Surrogate-model predictions.

ML-HSE06 on a learned potential's paths predicts that germanium vacancy (V_Ge) diffusion in GeSe in Fm3̄m (ion charge: 2, path: the easiest) has a diffusion barrier of 1.17 eV.
ML-r2SCAN+rVV10 on a learned potential's paths predicts that Ni migration by the interstitial mechanism in Ni2SiTe2 in P63/mmc (path: the easiest) has a diffusion barrier of 1.14 eV.